# Output of a DFT surrogate for real and hypothetical materials (not simulated directly)

Within ML-r²SCAN, Ca8GaAl2 (Immm) is found to have a cohesive energy (E_coh) of 2.61 eV/atom.

Within ML-r²SCAN, La2MgSiO6 (R-3) is found to have a cohesive energy (E_coh) of 6.62 eV/atom.

Within ML-r²SCAN, Sn4BiSb (tin bismuth antimonide) (R-3) is found to have a cohesive energy (E_coh) of 2.86 eV/atom.

Y2Zn3GaGe4 (yttrium zinc gallium germanide) (P-4m2) was studied in ML-r²SCAN, where its cohesive energy (E_coh) equals 3.44 eV/atom.

Within ML-r²SCAN+rVV10, VS (vanadium sulfide) (P-6m2) is found to have a cohesive energy (E_coh) of 5.17 eV/atom.

the Mo-Ru compound MoRu3 (P6_3/mmc) was studied in ML-r²SCAN, where its cohesive energy (E_coh) equals 6.22 eV/atom.

Within ML-r²SCAN, the Sr-Au-Ga compound SrAuGa (P-6m2) is found to have a cohesive energy (E_coh) of 3.39 eV/atom.

Within ML-r²SCAN, Mg2Ta6Ti3FeRu4 (C2/m) is found to have a cohesive energy (E_coh) of 6.26 eV/atom.

Within ML-r²SCAN, the Sr-Mg-Zn-Pd compound Sr2Mg2Zn7Pd11 (P4_2/nnm) is found to have a cohesive energy (E_coh) of 3.43 eV/atom.

Within ML-r²SCAN, Gd2WO6 (gadolinium tungsten oxide) (Pbcn) is found to have a cohesive energy (E_coh) of 6.92 eV/atom.

the Y-Ni compound YNi3 (P2_1) was studied in ML-r²SCAN, where its cohesive energy (E_coh) equals 4.84 eV/atom.

Within ML-r²SCAN, the Ca-Zn-Ga compound CaZn2Ga3 (P6/mmm) is found to have a cohesive energy (E_coh) of 2.50 eV/atom.

Ca3IrN4 (calcium iridium nitride) (C2/m) was studied in ML-r²SCAN, where its cohesive energy (E_coh) equals 4.81 eV/atom.

Within ML-r²SCAN+rVV10, Na4Sc3BiSe8 (sodium scandium bismuth selenide) (Imm2) is found to have a cohesive energy (E_coh) of 4.18 eV/atom.

Within ML-r²SCAN, Ca2LaIr (Cmcm) is found to have a cohesive energy (E_coh) of 4.23 eV/atom.

Within ML-r²SCAN+rVV10, BaGaAlTe4 (barium gallium aluminum telluride) (P4/nbm) is found to have a cohesive energy (E_coh) of 3.67 eV/atom.

Si3Sr2Sn2 (R-3) was studied in ML-r²SCAN, where its cohesive energy (E_coh) equals 3.83 eV/atom.

Mg31TlGe16 (magnesium thallium germanide) (I-43m) was studied in ML-r²SCAN, where its cohesive energy (E_coh) equals 2.69 eV/atom.

Within ML-r²SCAN, Y3Zr6Pb4B16 (yttrium zirconium lead boride) (P-3m1) is found to have a cohesive energy (E_coh) of 6.22 eV/atom.

Within ML-r²SCAN+rVV10, CaMg14ZnO16 (calcium magnesium zinc oxide) (Pmmm) is found to have a cohesive energy (E_coh) of 5.28 eV/atom.

the Hf-Co-Al compound Hf4Co2Al5 (Pbam) was studied in ML-r²SCAN, where its cohesive energy (E_coh) equals 5.29 eV/atom.

Within ML-r²SCAN, Nb2Ga2Ni9Sn2Pd9 (Cm) is found to have a cohesive energy (E_coh) of 4.65 eV/atom.

Within ML-r²SCAN, Zr9Si3As4N8 (P63/mmc) is found to have a cohesive energy (E_coh) of 6.31 eV/atom.

the Y-Rh-Pt-Ga compound Y2RhPtGa4 (Amm2) was studied in ML-r²SCAN, where its cohesive energy (E_coh) equals 4.77 eV/atom.

KPb2CeCl8 (P2/m) was studied in ML-r²SCAN+rVV10, where its cohesive energy (E_coh) equals 3.80 eV/atom.

Within ML-r²SCAN, Ni12Ge3Mo2O22 (Cmc2_1) is found to have a cohesive energy (E_coh) of 5.05 eV/atom.

Within ML-r²SCAN, ZnHfN2 (P3m1) is found to have a cohesive energy (E_coh) of 5.55 eV/atom.

Within ML-r²SCAN, Ba2NiGaN3 (barium nickel gallium nitride) (Pmc2_1) is found to have a cohesive energy (E_coh) of 4.26 eV/atom.

Lu6Ge2O2Ti (C2/m) was studied in ML-r²SCAN, where its cohesive energy (E_coh) equals 5.55 eV/atom.

the La-Ga compound La2Ga (Immm) was studied in ML-r²SCAN, where its cohesive energy (E_coh) equals 4.03 eV/atom.

LaNbO4 (lanthanum niobium oxide) (C2/c) was studied in ML-r²SCAN, where its cohesive energy (E_coh) equals 7.03 eV/atom.

YHBrI (R3m) was studied in ML-r²SCAN+rVV10, where its cohesive energy (E_coh) equals 3.96 eV/atom.